Machine-learning estimates:

| formula | symmetry | case | theory | E_surf [J/m²] |
|---|---|---|---|---|
| (131) La₆Ge₅ surface | No. 12 | - | ML-r2SCAN | 0.84 |
| (201) Sc₂FeSn₆ surface | No. 65 | - | ML-r2SCAN | 0.83 |
| (101̄1) Zr₃GaC₂ surface | No. 194 | - | ML-LDA | 2.29 |
| Zr8O3N2 | R-3m | (21-34) surface | ML-r2SCAN | 1.77 |
| (112̄0) Ni₆Co₂O₉ surface | No. 148 | - | ML-r2SCAN | 1.77 |
| (100) La₅Y₅N₅O₄ surface | No. 140 | - | ML-r2SCAN | 0.89 |
| (101̄0) SrAl₂C₂ surface | No. 164 | - | ML-r2SCAN | 1.22 |
| CuTeSe | P213 | (302) surface | ML-r²SCAN+rVV10 | 0.44 |
| (0001) BaMg₄TiSiN₆ surface | No. 160 | - | ML-r2SCAN | 1.06 |
| (100) Ni₃BiN surface | No. 139 | - | ML-r2SCAN | 0.71 |
| (101) YHf₈ZrN₁₂ surface | No. 8 | - | ML-r2SCAN | 1.48 |
| (311̄) Ca₅Au₂Sb₅ surface | No. 12 | - | ML-r²SCAN+rVV10 | 0.66 |
| (110) Sc₄Pb₃ surface | No. 220 | - | ML-r2SCAN | 1.14 |
| (0001) thulium oxysulfide surface | No. 164 | - | ML-r2SCAN | 1.15 |
| Ba8Sr8Ti15ZrO48 | Imm2 | (001) surface | ML-r2SCAN | 1.13 |
| ZrGe8Sn3Se24 | C2 | (100) surface | ML-r²SCAN+rVV10 | 0.40 |
| Zr2BN | R-3m | (11-26) surface | ML-PBEsol | 2.08 |
| (110) lithium cadmium vanadate surface | No. 95 | - | ML-r2SCAN | 0.69 |
| (0001) HgCdPF surface | No. 166 | - | ML-r2SCAN | 0.18 |
| (102) tin monosulfide surface | No. 62 | - | ML-r²SCAN+rVV10 | 0.39 |
| K3As4Te5 | P-6m2 | (0001) surface | ML-r²SCAN+rVV10 | 0.23 |
| (100) Ag₂Se₃Si₂S₈ surface | No. 81 | - | ML-r2SCAN | 0.22 |
| (312) Fr₃Zn₃In₃As₄P₂ surface | No. 12 | - | ML-r²SCAN+rVV10 | 0.50 |
| (101) Mn₂Al₆Zn₃In₄S₂₀ surface | No. 6 | - | ML-r2SCAN | 0.54 |
| Li2NiAl | F-43m | (111) surface | ML-r2SCAN | 0.87 |
| (301) Pt₂FeAl surface | No. 139 | - | ML-r2SCAN | 1.81 |
| (001) InCuSb₂ surface | No. 129 | - | ML-PBEsol | 0.36 |
| (110) Th₂Si surface | No. 140 | - | ML-LDA | 1.63 |
| Ba2YIn2O3 | P4/nmm | (100) surface | ML-r2SCAN | 0.60 |
| (001) CuLaSe surface | No. 60 | - | ML-r2SCAN | 0.68 |
| (101̄0) RaBa₂Al₃O₉ surface | No. 164 | - | ML-r2SCAN | 0.71 |
| (010) Ni₄(NO₂)(NO₃)₇ surface | No. 1 | - | ML-r²SCAN+U+rVV10 | 0.37 |